Estimated by a model fitted to DFT

When a Si–Hf defect pair (Si_O–Hf_Zr) in monoclinic ZrO2 is calculated with ML-hybrid DFT (HSE06), the binding energy (positive if they attract) (Hf_Zr(0) + Si_O(+4) → Hf_Zr–Si_O(+4)) is 0.13 eV.
When Ge on Si's site next to Sr on Si's site in 4H-SiC (P63mc) is calculated with ML-predicted hybrid DFT (HSE06), the binding energy (positive if they attract) (Ge_Si(0) + Sr_Si(+2) → Ge_Si–Sr_Si(+2)) is -0.06 eV.
When a Cd–As defect pair (Cd_In–As_In) in bixbyite In2O3 is calculated with surrogate hybrid DFT (HSE06) (remark: shallow levels aren't counted), the transition level above valence band (+2/+1) is 0.24 eV.
We ran ML-hybrid DFT (HSE06) on a Co–C defect pair (Co_i–C_i) in ordered Hf0.5Zr0.5O2 (Pc) (ordered alloy) (remark: shallow levels aren't counted) and found that its transition level below conduction band (+5/+1) is 2.76 eV.
When In-vacancy-assisted migration of In-site Al in InP (q = -3) is calculated with ML-predicted DFT (r2SCAN), the migration barrier is 2.13 eV.
When Ir-vacancy-assisted migration of Ir-site Fe in Ir is calculated with ML-predicted DFT (r2SCAN), the migration barrier is 2.42 eV.
When a H–Al defect pair (H_i–Al_O) in theta-Al2O3 is calculated with estimated hybrid DFT (HSE06) (remark: shallow levels aren't counted), the transition level below conduction band (+2/0) is 2.78 eV.
When Re migration by the vacancy mechanism in GaN (P63mc) (wurtzite, on Ga's site, paired with a vacancy of Ga, charge +1) is calculated with estimated DFT (r2SCAN), the migration barrier is 3.09 eV.